Please note that all values here are machine-learned estimates of the indicated method's results, not actual calculations or measurements. Some random noise has been added.

With the surrogate HSE06 functional, the binding energy for the nearest-neighbour configuration of the Li_Ge substitutional defect and Ni at an interstitial site in germanium (remark: all defects neutral) works out to 2.93 eV.
Surrogate HSE06 predicts the binding energy (neutral pair relative to its separate neutral parts, positive if bound) for Na at an interstitial site taken up by a vacant N site in wurtzite GaN to be 1.59 eV.
We consider the Cr_i defect at the Ge(001) face beneath a layer of PtAl2 (remark: an idealized interface), for which the surrogate r2SCAN dopant segregation energy (positive if the dopant prefers the semiconductor interior to every interface site) is -2.98 eV.
Note on V3Ge on SiGe(001) with Be on the Si sublattice at the interface (remark: an idealized interface): minimum segregation energy (interface minus semiconductor interior, at the most favourable site) with surrogate r2SCAN is about -1.36 eV.
We consider the Au-on-Si substitution next to substitutional La on the Si site in SiGe (F-43m), for which the surrogate HSE06 binding energy (energy released when two neutral defects form a neutral pair) is 0.88 eV.
For Se on a host lattice site at the buried interface of Sb-covered SiGe(110) (remark: an idealized interface), the surrogate r2SCAN bulk-to-interface segregation energy is -1.3 eV.
If you need the pair binding energy for the Au_i defect and the Ni-on-Si substitution side by side in SiGe, ordered as zinc blende (the real alloy is random) (remark: all defects neutral), surrogate HSE06 gives 1.3 eV.
